Q: What does ML-r²SCAN give for Yb2RuOsO6 (C2/m, No. 12) (remark: without LO-TO splitting)?
A: The top optical phonon is 677 cm-1.

Task: estimate the ML-r²SCAN result for Ba2TaN3 (Cmc2_1, No. 36) (remark: without LO-TO splitting).
Answer: top optical phonon 859 cm-1

Task: estimate the ML-r2SCAN+U result for La2W2O7 (Pnnm) (remark: without LO-TO splitting).
Answer: top optical phonon 772 cm-1

Q: What does ML-r2SCAN+rVV10 give for Mg2HgSe4 (I4/mcm) (remark: without LO-TO splitting)?
A: The top optical phonon is 300 cm-1.

Q: What does ML-r²SCAN give for NaLiSe (P4/nmm, No. 129) (remark: without LO-TO splitting)?
A: The top optical phonon is 386 cm-1.

Task: estimate the ML-r²SCAN result for TlZn(NO2)3 (R3, No. 146) (remark: without LO-TO splitting).
Answer: top optical phonon 1374 cm-1

Q: What does ML-r²SCAN give for Ba2In3Si4 (C2/m) (remark: without LO-TO splitting)?
A: The top optical phonon is 386 cm-1.

Q: What does ML-r²SCAN give for BiSbAs4O14 (R-3c, No. 167) (remark: without LO-TO splitting)?
A: The top optical phonon is 977 cm-1.

Q: What does ML-r²SCAN give for BaPo(BO3)2 (R-3, No. 148) (remark: without LO-TO splitting)?
A: The top optical phonon is 1271 cm-1.

Task: estimate the ML-r²SCAN result for Mo2O (P6_3/mmc, No. 194) (remark: without LO-TO splitting).
Answer: top optical phonon 501 cm-1

Q: What does ML-r2SCAN+rVV10 give for Cs3Bi2Br9 (P63/mmc) (remark: without LO-TO splitting)?
A: The top optical phonon is 188 cm-1.

Q: What does ML-r²SCAN give for ScNb3BrO7F3 (Pnma, No. 62) (remark: without LO-TO splitting)?
A: The top optical phonon is 958 cm-1.

Q: What does ML-PBEsol+U give for Tm5Sb2O12 (C2/m, No. 12) (remark: without LO-TO splitting)?
A: The top optical phonon is 712 cm-1.

Task: estimate the ML-r²SCAN result for Pt5O6 (P6_3/mcm, No. 193) (remark: without LO-TO splitting).
Answer: top optical phonon 671 cm-1

Q: What does ML-r²SCAN give for ordered ScGa0.5Al0.5O3 (P2_1/c, No. 14) (remark: without LO-TO splitting)?
A: The top optical phonon is 711 cm-1.

Q: What does ML-r2SCAN+rVV10 give for K2HgTe (P4/mmm, No. 123) (remark: without LO-TO splitting)?
A: The top optical phonon is 133 cm-1.